orthorhombic barium platinate (Cmcm, No. 63) by ML-r²SCAN => total infrared intensity 3045 km/mol
orthorhombic Cr₂Cu₆C₅Se₉ (Cmmm, No. 65) by ML-r²SCAN => phonon free energy at 600 K -122 meV atom⁻¹